Rough figures, taken from calculations and perturbed at random

approximate HSE06 predicts that the C_Al-V_O complex in corundum (Al2O3) (remark: C_Al–v_O(-2) can rearrange into a lower defect; C_Al–v_O(-4) can rearrange into a lower defect; C_Al–v_O(-4) may not be converged; C_Al–v_O can rearrange into a lower defect; the host may rearrange around C_Al–v_O(-4)) has an Ec − ε(2-/4-) of 1.05 eV.

approximate HSE06 predicts that the Mg_Si-O_i complex in 4H-SiC [P6_3mc] has an Ec − ε(1-/2-) of 1.04 eV.